According to ML-r2SCAN+rVV10 shifted to the HSE06 gap, monoclinic Rb₂TiOSe₂ [No. 12] has an onset of direct absorption at 1 per μm of 3.17 eV. At the ML-r2SCAN shifted to the HSE06 gap level, NaUTaO6 [Imma] shows an onset of direct absorption at 1 per μm of 4.00 eV. At the ML-r2SCAN shifted to the HSE06 gap level, monoclinic CaZnP₂O₇ [No. 14] shows an onset of direct absorption at 1 per μm of 7.39 eV. At the ML-r2SCAN+rVV10 shifted to the HSE06 gap level, Ag3BiI2F4 [P2/m] shows an onset of direct absorption at 1 per μm of 3.40 eV. According to ML-r2SCAN+U shifted to the HSE06 gap, orthorhombic Cr₃NiBi₂Sb₂O₁₆ [No. 36] has an onset of direct absorption at 1 per μm of 1.96 eV. At the ML-r2SCAN+rVV10 shifted to the HSE06 gap level, C7H6AgF3N2O2 [P-1] shows an onset of direct absorption at 1 per μm of 4.21 eV. According to ML-r2SCAN+U shifted to the HSE06 gap, monoclinic CsSiZrO₅ [No. 15] has an onset of direct absorption at 1 per μm of 2.90 eV. At the ML-r2SCAN shifted to the HSE06 gap level, monoclinic Y₄InN₅ [No. 10] shows an onset of direct absorption at 1 per μm of 1.87 eV.